Neural-network predictions for materials that may not exist

We ran ML-r2SCAN+rVV10 on orthorhombic MgGeN2(010) covered by rhombohedral SrCN2(01-12) (remark: this method failed a lab check) and found that its work of separation (WoS) is 1.02 J/m2.
We ran ML-r2SCAN+rVV10 on P63/mmc AgCoO2(0001) on I-42d ZnSiAs2(110) (remark: this method failed a lab check) and found that its work of separation (WoS) is 1.64 J/m2.
When Zn4V2O9(0001) (P-3c1) covered by monoclinic Gd3BiO3(100) is calculated with ML-r2SCAN+rVV10 (remark: this method failed a lab check), the work of separation (WoS) is 1.98 J/m2.
When tetragonal Ga2Te5(100) covered by cubic FeRh(100) is calculated with ML-r2SCAN+rVV10 (remark: this method failed a lab check), the work of separation (WoS) is 2.28 J/m2.